| Crystal | Functional | Unrelaxed work of adhesion [J m-2] |
|---|---|---|
| copper(110)–ML WSi<sub>2</sub>N<sub>4</sub> interface | ML-r2SCAN+rVV10 | 0.50 |